Approximate values: calculated results with some random noise added.

Checked the approximate HSE binding energy for neutral pair from neutral constituents (> 0 is attractive) for boron at the silicon position paired with tin at the germanium position (BSi–SnGe) in zinc-blende Si0.5Ge0.5 (ordered alloy structure) (remark: B_Si–Sn_Ge(-1) can rearrange into a lower defect; B_Si(-1) can rearrange into a lower defect; Sn_Ge(0) can rearrange into a lower defect) and got about 0.8 eV.
Within the approximate HSE approximation, the binding energy for neutral pair from neutral constituents (> 0 is attractive) for oxygen at the carbon position paired with interstitial hydrogen (O_C–H_i) in 4H-CSi (No. 186) takes the value about 2.3 eV.
Going by approximate HSE, the binding energy for neutral pair from neutral constituents (> 0 is attractive) for boron at the silicon position paired with boron at the silicon position (BSi–BSi) in beta-N4Si3 (remark: the host may rearrange around B_Si–B_Si(0)) should be about 0.89 eV.
In this work, the binding energy for neutral pair from neutral constituents (> 0 is attractive) for sulfur at the oxygen position paired with interstitial hydrogen (S_O–H_i) in monoclinic HfO2 (remark: a level of S_O–H_i may be missing) at the approximate HSE level is 0.94 eV.
For a system consisting of a vacancy on the oxygen sublattice paired with interstitial hydrogen (V_O–H_i) in periclase (MgO) (remark: the atom fills the vacancy), the approximate HSE binding energy for neutral pair from neutral constituents (> 0 is attractive) is 3.21 eV.
